Learned estimates of DFT results for possibly hypothetical materials (not first-principles results):

| compound | symmetry | case | functional | surface energy γ [J m⁻²] |
|---|---|---|---|---|
| SnSe2Cl2 | P-1 | (001) surface | ML-r2SCAN+rVV10 | 0.14 |